Estimates from a network trained on simulations.

Task: estimate the ML model of a learned potential result for melt-quenched amorphous Si₀.₅₁Al₀.₄₅Ta₀.₀₄OxNy (N/(N+O) = 0.34).
Answer: density 3.07 g/cm³

Q: What does an ML model of a learned potential give for amorphous Ge30Se60Ga10?
A: The density is 4.34 g/cm³.

Q: What does an ML model of a learned potential give for melt-quenched amorphous La₂O₃-SiO₂ (37 mol% La₂O₃, balance SiO₂)?
A: The density is 4.74 g/cm³.

Q: What does an ML model of a learned potential give for melt-quenched amorphous As₂₁Ge₂₇Se₄₅Si₇?
A: The density is 4.28 g/cm³.

Task: estimate the ML model of a learned potential result for melt-quenched amorphous As₄₂Se₂₁Si₁₅Te₂₂.
Answer: density 4.25 g/cm³

Task: estimate the ML model of a learned potential result for amorphous Sb oxynitride with 28% N.
Answer: density 5.08 g/cm³

Task: estimate the ML model of a learned potential result for melt-quenched amorphous TiO₂-Y₂O₃-SiO₂-Sc₂O₃ (23.5 mol% SiO₂, 15.4 mol% Y₂O₃ and 8 mol% Sc₂O₃, balance TiO₂).
Answer: density 4.16 g/cm³

Task: estimate the ML model of a learned potential result for melt-quenched amorphous Si₀.₄₈Sr₀.₄₁Al₀.₁₁OxNy (N/(N+O) = 0.09).
Answer: density 3.44 g/cm³